Neural-network predictions for materials that may not exist

Compound	Symmetry	Case	Functional	c-axis phonon thermal conductivity kph [W m⁻¹ K⁻¹]
Ru2Ba5O9I2	P63/mmc	T/K = 300	ML-r2SCAN	1.2
Zn2Se3O8	P21212	at 300 K	ML-r2SCAN	1.2
MnBa2Te3	Pnma	T/K = 300	ML-r2SCAN+rVV10	1.2
HgYRbTe3	Cmcm	T/K = 300	ML-r2SCAN+rVV10	0.9
CdBeSi2P4	R3	T/K = 300	ML-r2SCAN	17
SnScSbO6	P42nm	T/K = 300	ML-r2SCAN	27
TiK2O3	Pnma	T/K = 300	ML-r2SCAN	2.0
SnBiSiPS6	R3	T/K = 300	ML-r2SCAN+rVV10	0.5
Gd3GeO5N	Cmc21	T/K = 300	ML-r2SCAN	4
Bi2PrO4Br	P4/mmm	T/K = 300	ML-r2SCAN	1.3
Ca3BaRhO6	C2/c	at 300 K	ML-r2SCAN	3.1
CaSrBa2S4	P2/m	T/K = 300	ML-r2SCAN+rVV10	5
HgScRbSe3	Cmcm	T/K = 300	ML-r2SCAN+rVV10	1.2
CuYSrTeS2	Cmcm	T/K = 300	ML-r2SCAN	2.4
SrMo2O12Nb2	P21/c	T/K = 300	ML-r2SCAN	1.4
ReAgS4	I41/a	T/K = 300	ML-r2SCAN	0.5
CuMg2O4	Imma	T/K = 300	ML-r2SCAN+U	17
CuIn2Y3O9	P-1	T/K = 300	ML-r2SCAN+rVV10	5
Mn2CuSr3O8	P4/m	T/K = 300	ML-r2SCAN+U	3.2
Mg3CdCs4F12	R-3m	T/K = 300	ML-r2SCAN	1.7
Al2Sc3Lu3S6O6	R-3	T/K = 300	ML-r2SCAN	4
Sr2NiC6O6N6	P-1	at 300 K	ML-r2SCAN	1.6
TaBa3As3O	Pnma	T/K = 300	ML-r2SCAN+rVV10	1.6
SrHo2S4	Pnma	at 300 K	ML-r2SCAN	2.0
NaLuS2O8	P21/m	T/K = 300	ML-r2SCAN	1.2
MnF3	P321	at 300 K	ML-r2SCAN	4
WLaN3	C2/c	T/K = 300	ML-r2SCAN	5
MgAg2GeTe4	I-42m	T/K = 300	ML-r2SCAN+rVV10	0.7
K3GdAs2O8	P21/m	T/K = 300	ML-r2SCAN	0.9
SmSCl	R-3m	T/K = 300	ML-r2SCAN+rVV10	0.9
Mg2OS	Cmc21	T/K = 300	ML-r2SCAN	10
Sr3AlSb3	Cmce	at 300 K	ML-r2SCAN+rVV10	1.5